Estimates, from a fitted model

# ML-estimated lattice parameter c [ångströms]; ML-estimated shear modulus G [GPa]; ML-estimated average volume per atom [Å³/atom]; ML-estimated Debye temperature [K]
tetragonal YPbBrO2 (I4/mmm): 15.3 25.0 19.79 217
rhombohedral Ba10AgAs7O28 (R3c): 18.3 28.2 16.37 302
hexagonal Er5Zr3Pt16As12 (P-62m): 4.59 45.0 17.53 221
hexagonal MgAgBi (P6_3/mmc): 7.6 18.7 23.8 167
Ce2(Rh2Si)3 (P-62m): 5.3 67 16.30 311
hexagonal TiV4S8 (P6_3/mmc): 10.4 46.8 16.91 409
Al4GdGe2Rh (R-3m): 23.6 55 18.84 366
tetragonal Os0.4P2Ru1.6Sr (I4/mmm): 12.4 59 18.09 321
tetragonal Sc2Si2N (P4/mbm): 7.2 90 14.84 627
tetragonal EuCo9Ge4 (I4/mcm): 9.1 69 13.15 356
hexagonal PrCuIn (P-62m): 3.95 32.1 22.7 239
tetragonal CaMgH4 (I4/mcm): 7.1 34.9 11.15 599
tetragonal ErSi2F2 (I4/mmm): 11.4 47.0 15.62 376
Pb3AgOsO6 (R-3c): 11.6 29.5 15.45 207
rhombohedral CdLa4As4Se (R3m): 26.5 34.0 27.8 251
rhombohedral Pt3Fe2Se2 (R-3m): 11.7 40.3 16.20 221
tetragonal NaGa2AsS2 (I-4m2): 16.2 19.5 22.1 263
tetragonal NdSi6Ru4 (I-42m): 8.7 99 15.05 455
tetragonal HgAs (P4/mmm): 8.2 18.4 24.3 146
tetragonal PtPdIn2Sn (I4mm): 10.0 33.1 20.0 203
rhombohedral BaNi2P2S8 (R-3): 18.1 20.3 20.9 264
hexagonal TmPtHg (P-62m): 3.49 37.8 20.4 187
rhombohedral Sr9CrP7O28 (R3c): 13.2 40.9 13.61 441
trigonal SrAlSnH (P3m1): 4.80 30.1 22.5 301